Y2CuO4 (I4/mmm, no. 139) was studied in ML-r2SCAN and HSE06, where its electronic contribution to the dielectric constant equals 4.6. Y2Sc3Ga35As40 (I4_132, no. 214) was studied in ML-r2SCANh, where its electronic contribution to the dielectric constant equals 12. Within ML-r2SCAN, CoGe6N6H3 (P-31m) is found to have an ion-clamped dielectric constant (r²SCAN) of 5.6. Within ML-r2SCAN, CaMgAlNO3 (Cm) is found to have an ion-clamped dielectric constant (r²SCAN) of 3.4. Within ML-r2SCAN, LiNb3O8 (P2_1/c, no. 14) is found to have an ion-clamped dielectric constant (r²SCAN) of 5.1. Within ML-HSE06, Ba3CrZr2O9 (C2/m, no. 12) is found to have an electronic contribution to the dielectric constant of 4.9. Within ML-HSE06, Ba23Sr8CaO32 (P4/mmm, no. 123) is found to have an electronic contribution to the dielectric constant of 3.5. CaFeGe2O6 (C2/c) was studied in ML-HSE06, where its electronic contribution to the dielectric constant equals 3.4.